Approximate values from a learned model for possibly hypothetical materials (not simulated directly)

| Crystal | Space group | Theory | Total (electronic + ionic) dielectric constant |
|---|---|---|---|
| FeBi2S4 | Pnma | ML-r2SCAN and HSE06 | 36.6 |
| Fe₃OF₅ | Pmn2₁, orthorhombic | ML-r2SCAN+U and HSE06 | 9.3 |
| InZnSbS₄ | I-4, tetragonal | ML-r2SCAN and HSE06 | 14.9 |
| barium pentatitanate | Cm, monoclinic | ML-r2SCANh | 44.6 |
| SnTiCaO₅ | Pca2₁, orthorhombic | ML-DFT (r2SCAN) | 23.7 |
| RuSrRbO₃ | C2/m, monoclinic | ML-r2SCANh | 10.5 |
| PtZrBa₆Se₇S₂ | P-1, triclinic | ML-r2SCAN and r2SCAN+rVV10 | 16.6 |
| RbEuI3 | P-6 | ML-r2SCAN and r2SCAN+rVV10 | 7.6 |
| Rb7AlSb3F19 | P4/mmm | ML-r2SCAN and HSE06 | 9.1 |
| Ta₂BaN₄ | Cmcm, orthorhombic | ML-DFT (r2SCAN) | 135 |
| Sr6AcCuRh3O17 | P-1 | ML-r2SCANh | 27.6 |
| C₁₃H₉NO₂ | I4₁/a, tetragonal | ML-DFT (r2SCAN) | 3.83 |
| Ga3In2As5 | C2 | ML-HSEsol | 13.7 |
| Sn₃Mg₂O₈ | P6₃mc, hexagonal | ML-DFT (r2SCAN) | 9.2 |
| Li₃MgTi₂Ga₂GePd₃ | F-43m, cubic | ML-DFT (r2SCAN) | 29.7 |
| LiSi₂N₃ | Cmc2₁, orthorhombic | ML-DFT (r2SCAN) | 8.4 |